Assume the ML-estimated band gap of CuSbPbS1.25Se1.75 is 1.0 electronvolts. Assume the ML-estimated band gap of Cs2WO0.35Cl5.65 is 1.2 electronvolts. Assume the ML-estimated bulk modulus of Sm2CoAl3 [P63/mmc] is 78 gigapascals. Assume the ML-estimated highest zone-center phonon frequency of VInSe4 is 337 cm-1.